ML estimates for known or invented materials (not simulated directly).

La2BaO4 (#227), Zr_La | ML-HSE06 (remark: further charges may be stable) | transition level above valence band (+1/0) 4.70 eV
Cr8TiSb3O16 (#12), (20-1)-oriented surface | ML-r2SCAN | adsorption energy of COOH by r2SCAN -1.15 eV
a-As8Ga36Se31Te25 | ML-r²SCAN+rVV10 (remark: a learned potential made the glass) | Young's modulus 32.0 GPa
interface of SiGe (Ge content 25%) with SiGe (Ge content 31.25%) on Si0.75Ge0.25(001) | ML-HSE06 + spin-orbit coupling (remark: this method failed a lab check) | electron barrier from the first layer into the second 0.05 eV
Ge2OI2 (#36) | ML-r2SCAN | electronic permittivity by r2SCAN 7.03
SnSe7 (#5) | ML-r²SCAN+rVV10 | formation energy -0.10 eV/atom
ordered Hf0.5Zr0.5O2 (#119), (114)-oriented surface | ML-r²SCAN+D4 | ionization energy 6.91 eV
VNa2Si2O7 (#15) | ML-r²SCAN+U and HSE06 | static dielectric constant 8.5